{"compound": "a-In0.21Sb0.25Te0.15S0.39", "method": "ML-r2SCAN meta-GGA", "remark": "a learned potential made the glass", "DC dielectric constant": 29.9}
{"compound": "a-Ge0.05Si0.11Sb0.4Te0.44", "method": "an ML model of a learned potential", "mass density [g cm⁻³]": 5.49}
{"compound": "SnS2 monolayer on a HfTe2 electrode", "method": "ML-r²SCAN+rVV10", "Wad (unrelaxed) [J m-2]": 0.21}
{"compound": "Cs2Mg9Pt4Rh2Te30", "space_group": "P-31m, #162", "system": "(0001) facet", "method": "ML-r2SCAN meta-GGA", "ΔE_ads(OH) at the r²SCAN level [eV]": 0.63}
{"compound": "CrIn3S6", "space_group": "Pnma", "system": "(101) surface", "method": "ML-r²SCAN+rVV10", "surface energy γ [J m-2]": 0.65}
{"compound": "Ba0.5Pb0.5TiO3/AgNbO3, strained to CaZrO3 (001)", "method": "an ML model of a dielectric-dependent hybrid + SOC", "remark": "this method failed a lab check", "CBM of the second layer relative to the first layer [eV]": -0.38}
{"compound": "a-Si0.41Al0.39Mg0.2O1.605", "method": "ML-r²SCAN+rVV10", "remark": "a learned potential made the glass", "ΔEf [eV atom⁻¹]": -3.06}
{"compound": "zirconium titanium carbide ZrTi2C2", "space_group": "Immm, #71", "method": "ML-r2SCAN meta-GGA", "intraband plasma energy at the r2SCAN level [eV]": 3.83}
{"compound": "rutile-type GeO2(110)–W(110) interface", "method": "ML-r²SCAN+rVV10", "remark": "this method failed a lab check", "interfacial cleavage energy [J m-2]": 2.04}
{"compound": "La3PdO6", "space_group": "R-3", "system": "N on O's site, in the growth that favours it most", "method": "ML-r²SCAN with HSE06 band edges", "remark": "further charges may be stable", "midgap formation energy [eV]": 4.06}
{"compound": "Ba9CdI24Mn3Zn3", "space_group": "P-1, #2", "method": "ML-r²SCAN+rVV10", "K0 [GPa]": 19.4}
{"compound": "mercury oxide HgO", "space_group": "P4_1, #76", "method": "ML-r2SCAN meta-GGA", "average electron effective mass [m0]": 0.71}